Rough figures, taken from calculations and perturbed at random.

The approximate DFT (r2SCAN) data give the ideal work of separation with unrelaxed surfaces for the largely disordered Sr3Ni/a-Al2O3 interface (remark: a learned potential made the glass) as about 2.99 J/m².
For the W3Nb/a-SiO2 interface (remark: a learned potential made the glass), the ideal work of separation with unrelaxed surfaces at the approximate DFT (r2SCAN) level of theory is about 2.59 J/m².
Using approximate DFT (r2SCAN), we find that the ideal work of separation with unrelaxed surfaces for crystalline MoZrN2 on amorphous Al2O3 with 4.5 O/nm² between them (remark: a learned potential made the glass) is about 3.72 J/m².
For the ideal work of separation with unrelaxed surfaces for NiW on amorphous SiO2 (remark: a learned potential made the glass), the approximate DFT (r2SCAN) value is about 0.72 J/m².
As for the 1L-WS2/Tl(10-10) interface, the work of separation without relaxation with approximate r2SCAN+rVV10 comes out at 1.07 J/m².
With approximate r2SCAN+rVV10, the work of separation without relaxation for the 1L-MoTe2/Ga(010) interface is about 0.35 J/m².
